# Approximate values from a learned model

Formula; Functional; Interfacial energy γ [J/m2]
ScCu on diamond(001); ML-r2SCAN meta-GGA; 2.28
ScCu₂Ga–CdTe(110) interface; ML-r2SCAN meta-GGA; -0.07
WRh3 on BP(110); ML-r2SCAN meta-GGA; 1.43
BaGe₆–BAs(001) interface; ML-r2SCAN meta-GGA; -0.24
Zr₃Cu₄Si₂–SiGe(110) interface; ML-r2SCAN meta-GGA; 0.61
ZrC–AlGaN₂(000-1) interface; ML-r2SCAN meta-GGA; -0.12
Nb3Ga2 on H-terminated diamond(111); ML-r2SCAN meta-GGA; 1.15
PdCu3 on CdS(10-10); ML-r2SCAN meta-GGA; 0.89
RhPb₂–CdS(10-10) interface; ML-r2SCAN meta-GGA; 0.43
Ti₅Ge₃–GaAs(100) interface; ML-r2SCAN meta-GGA; 0.46
Ta₂C–GaP(110) interface; ML-r2SCAN meta-GGA; 1.09
Zr₂Ga–InP(100) interface; ML-r2SCAN meta-GGA; -0.79
Ni₃Si–InGaP₂(110) interface; ML-r2SCAN meta-GGA; 1.00
TiFe–Cd₂SeTe(110) interface; ML-r2SCAN meta-GGA; 0.74
RhO₂–ZnO(000-1) interface; ML-r2SCAN meta-GGA; 1.53
TaPt3 on ZnO(0001); ML-r2SCAN meta-GGA; 1.17
Ti₂AlN–GaSb(100) interface; ML-r2SCAN meta-GGA; -0.01
YPt₂–c-BN(110) interface; ML-r2SCAN meta-GGA; 3.35
Sm–GaN(0001) interface; ML-r2SCAN meta-GGA; -1.88
Cd–AlGaAs₂(001) interface; ML-r2SCAN meta-GGA; 0.59
Hf₃Si₂–O-terminated diamond(110) interface; ML-r2SCAN meta-GGA; -3.41
ScGa₃–ZnSe(001) interface; ML-r2SCAN meta-GGA; -0.25
MgCu₂–O-terminated diamond(110) interface; ML-r2SCAN meta-GGA; -0.12
Pd5In3 on AlGaN2(0001); ML-r2SCAN meta-GGA; 1.66